Source of all values: a machine-learned model estimating the named method's output, not calculations or measurements. Some random noise has been added.

Result for the nearest-neighbour configuration of an extra B atom between lattice sites and substitutional H on the As site in AlAs (F-43m), ML-predicted HSE06 level, neutral complex binding energy: about 4.6 eV.
ML-predicted HSE06 | Sn occupying one Mg site with a single Sn atom replacing Mg as its nearest neighbour in rock-salt MgO | binding energy (neutral pair relative to its separate neutral parts, positive if bound) | about 1.5 eV
Evaluating the neutral-state binding energy for a complex of one Au atom adsorbed on the sheet and a single Se vacancy at nearest-neighbour separation in monolayer MoSe2 with ML-predicted HSE06 gives about 3.0 eV.
The ML-predicted HSE06 number for the binding energy (neutral pair relative to its separate neutral parts, positive if bound) of a defect pair in ZnO with a single Bi atom replacing O next to vanadium occupying one Zn site is 1.9 eV.
Within ML-predicted HSE06, the neutral-state binding energy for the Cr-on-Al substitution paired with the Mo_Al substitutional defect at nearest-neighbour distance in AlN (P63mc) comes to 0.63 eV.
Density functional theory with ML-predicted HSE06 puts the binding energy (cost of moving the two defects far apart, all species neutral) for the 1NN complex of Br substituting for O with Au on the In sublattice in In2O3 (Ia-3) at 2.03 eV.
The ML-predicted HSE06 data give the pair stabilization energy (energy saved by combining two neutral defects into a neutral complex) for a defect pair in wurtzite ZnO with Cd at a site normally held by Zn next to substitutional vanadium on the Zn site as about 1.4 eV.
Note that the ML-predicted HSE06 binding energy (energy released when two neutral defects form a neutral pair) for the 1NN complex of a single Sb atom replacing O with an extra O atom between lattice sites in BeO is 4.1 eV.
The pair binding energy (energy of the isolated neutral defects minus that of the neutral pair) that ML-predicted HSE06 assigns to a pair of adjacent defects in LaAlO3 comprising the Hf_La substitutional defect and a single Li interstitial is about 1.4 eV.
For Mn at a site normally held by Mo and the S adatom on neighbouring sites in monolayer MoSe2, the ML-predicted HSE06 pair binding energy (neutral charge states, negative if unbound) is about 0.62 eV.
Note that the ML-predicted HSE06 association energy (energy released on pairing, with all species neutral) for a single Mo interstitial next to a vacant O site in zircon, ZrSiO4 is 3.3 eV.
For reference, the ML-predicted HSE06 association energy (energy released on pairing, with all species neutral) for Mo at a site normally held by In and a vacancy on the As sublattice side by side in InGaAs2 (P-4m2) is about -0.5 eV.
The ML-predicted HSE06 prediction for the binding energy (energy released when two neutral defects form a neutral pair) of the first-neighbour pair formed by Ti substituting for W and a single Al atom replacing W in monolayer WSe2 is about 1.1 eV.
As for a single C atom replacing O next to the H_O substitutional defect in rutile GeO2, the complex binding energy (sum of the two neutral formation energies minus that of the neutral pair) with ML-predicted HSE06 comes out at 0.2 eV.
